# Properties predicted by machine learning for real and hypothetical materials (not first-principles results)

ML-r2SCAN+rVV10, without spin-orbit coupling, over all directions gives MgBe3Te4 (Pmn21) an electron band mass of 0.46 m_e.
ML-r2SCAN gives Na5IrO4 (C2/m) an electron band mass of 16.8 m_e.
ML-HSE06 with spin-orbit coupling where it matters, over all directions predicts that Mg3ZnCd8O12 (I-4m2) has an electron band mass of 0.216 m_e.
ML-r2SCAN+U predicts that Fr4SrCo4F18 (C2/c) has an electron band mass of 48 m_e.